Surrogate-model predictions for possibly hypothetical materials (not simulated directly):

formula	symmetry	case	theory	result
Ba₆IrO₂Br₃	C2/m	-	ML-r2SCAN+rVV10	N(EF) with SOC 0.34 per eV per atom
La12Sn5SeS30	P1	-	ML-r2SCAN+rVV10	magnetic moment 0.00 μB/atom
YCd₂Sc₃Te₈	R3̄m	-	ML-r2SCAN+rVV10	in-plane (ab) electron effective mass 0.29 m_e
Sr₂BiVO₆	I4̄3d	-	ML-r²SCAN	predicted dE_g/d ln V 2.5 eV
Li₄Ti₆InBi₆S₁₁	P4̄m2	-	ML-r²SCAN	reflectance at 550 nm 41 %
LiAl(AsO₄)F	P1̄	-	ML-r²SCAN	band gap Eg neglecting spin-orbit coupling (r2SCAN) 5.1 eV
MgSiO₃	P2₁/m	at 300 K	ML-r2SCAN+rVV10	c-axis lattice thermal conductivity 9 W/(m·K)
RhGaGe	P-62m	-	ML-r²SCAN	imaginary part of the relative permittivity at 633 nm 17
MgS₂O₇	P1̄	-	ML-r²SCAN	cell volume per atom 13 Å3/atom
TiCo₈	I4/mmm	-	ML-r²SCAN	ratio of bulk modulus to shear modulus 2.2
YNbRh₂Sb₂	Pmn2₁	-	ML-r²SCAN	cohesive energy 5.3 eV per atom
Ba₂CaBi₄O₇	R3̄	-	ML-r²SCAN	phonon contribution to the Helmholtz free energy (T = 50 K) 39 meV atom⁻¹
Y3ZrO	Pm-3m	-	ML-r²SCAN	inverse volume compressibility 76 GPa
Ag₂CoTiS₄	I4̄2m	-	ML-r2SCAN and PBEsol+U	elastic stiffness constant C11 85 GPa
NbBO₄	I4₁/amd	-	ML-r²SCAN	in-plane (ab) electron effective mass 4 m_e
Li₂Pt₃Ge	R3̄m	-	ML-r²SCAN	N(EF) with SOC 0.30 per eV per atom